Machine-learning estimates, not calculations

estimated HSE06 gives a nearest-neighbor pair of an extra, interstitial Na atom and substitutional Si on the B sublattice in c-BN a charge-neutral pair binding energy of 2.01 eV.